Predictions of a model fitted to DFT:

At the ML-r²SCAN+rVV10 with HSE06 band edges level, SiO₂ (101) [I4̄2d]/IrP₃ (110), lattice match 2 shows a valence-band edge of SiO₂ above that of IrP₃ of -4.66 eV. At the ML-r²SCAN+rVV10 level, CdBeS₂ [P2₁2₁2₁] shows a hole mass of 1.07 m_0. According to ML-r²SCAN+rVV10, Bi₂SbTe₄ [R3̄m] has a formation energy per atom of -0.14 eV/atom. According to ML-r²SCAN+rVV10, the LiGaO₂ (100)–Mo (110) interface (remark: this method failed a lab check) has a reversible work per unit area to separate the interface into two free surfaces of 2.51 J m-2. At the ML-HSE06 hybrid DFT level, HfZrZn₆Te₂O₁₆ [P2₁] shows a predicted energy gap of 3.88 eV. At the ML-r²SCAN+rVV10 with HSE06 band edges level, AgScO₂ (0001)/Ca₂GeO₄ (100) shows a valence-band edge of AgScO₂ above that of Ca₂GeO₄ of 1.90 eV. At the ML-r2SCAN meta-GGA level, ZnTa₃W₉Ru₂ [I4mm] shows a formation energy per atom of -0.08 eV/atom. According to ML-HSE06+D3, BaIn₂SiTe₂S₄ [P3₁] has a formation energy per atom of -0.95 eV/atom. According to ML-r2SCAN meta-GGA, melt-quenched amorphous zinc tin tungsten oxide (Sn/(Zn+Sn+W) = 0.24, W/(Zn+Sn+W) = 0.07) (remark: a learned potential made the glass) has a static dielectric constant ε_0 of 14.9. At the ML-r2SCAN meta-GGA level, a film of Ru₂B₃ on Si (111), with segregated Ba shows an interface energy E_int of 0.68 J m-2. According to ML-r²SCAN+rVV10 with HSE06 band edges, a film of IrSi (011) on Bi₂TeO₆ (110) (remark: this method failed a lab check) has an n-type barrier height of 0.12 eV. At the ML-r2SCAN meta-GGA level, melt-quenched amorphous GeYScON (20.3 at.% Ge, 11.4 at.% Y, 5.2 at.% Sc, 58.7 at.% O and 4.4 at.% N) (remark: a learned potential made the glass) shows a predicted E_gap (incl. tail states) of 3.50 eV. According to ML-r2SCAN meta-GGA, Ba₈Zn₂Ga [C2/m] has a plasma frequency of 1.42 eV. According to ML-r2SCAN meta-GGA, Cu₂Mn₃RuSi₄ [P4̄m2] has a predicted energy gap of 0.00 eV. At the ML-HSE06 + spin-orbit coupling level, the junction between AlAsSb (Sb fraction 0.875) and ZnMgSe (Zn fraction 0.1875), (001) orientation, at the in-plane lattice constant of InP (remark: this method failed a lab check) shows a valence-band edge of AlAs₀.₁₂₅Sb₀.₈₇₅ above that of Zn₀.₁₈₇₅Mg₀.₈₁₂₅Se of 2.16 eV. According to ML-r2SCAN meta-GGA, a neutral Sn vacancy in Mg3Ga2Sn2 [C2/m] (Sn-rich) has a ΔE_f of 0.78 eV.